None of the values below was calculated or measured; each is a machine-learned estimate of what the named method would yield. Some random noise has been added.

Next is a single Zr interstitial at the interface of Si (111) with an overlayer of Yb3Ge5 (remark: an idealized interface), where ML-predicted r²SCAN puts the bulk-to-interface segregation energy at -0.69 eV.
Going by ML-predicted r²SCAN, the dopant segregation energy (best interface site relative to the semiconductor interior, negative if the interface is preferred) for a single B atom replacing Si at the interface between Zr5Ge3 and Si (110) (remark: an idealized interface) should be about -1.29 eV.
Q: What is the ML-predicted r²SCAN segregation energy (minimum dopant energy over interface sites minus its energy within the semiconductor) for an extra Li atom between lattice sites at the interface of Ge (001) with an overlayer of IrSn (relaxed from COD 1522618) (remark: an idealized interface)? A: about -1.2 eV.
Our ML-predicted r²SCAN estimate of the dopant segregation energy (best interface site relative to the semiconductor interior, negative if the interface is preferred) for Ir on Si (001) with the Co_i defect at the interface (remark: an idealized interface) is about -1.96 eV.
Checked the ML-predicted r²SCAN segregation energy (negative when the best interface site is more stable than a site inside the semiconductor) for the Zn_Si substitutional defect at the interface between PtGe2 and Si (110) (remark: an idealized interface) and got about -1.3 eV.
Question: For S substituting for Si placed at the NbNi3-on-Si (111) interface (remark: an idealized interface), what is the segregation energy in ML-predicted r²SCAN? Answer: about -2.5 eV.
In this work, the segregation energy for an extra Al atom between lattice sites at the junction of NiSi2 and Si (110) (remark: an idealized interface) at the ML-predicted r²SCAN level is -1.3 eV.
